Slide 4: Bi₆CsCu₂O₁₆Sc₃ at a glance
ML-estimated band-gap energy: 1.71 eV

Datasheet — Cl₃La₃Ru
ML-estimated mean atomic volume ........ 30 Å³

Actually the ML-estimated bandgap of Mo₀.₂W₀.₈O₂ is 0.62 electronvolts.

Moreover, BiInS₃ (space group R3m, No. 160) has an ML-estimated band gap of 1.56 eV.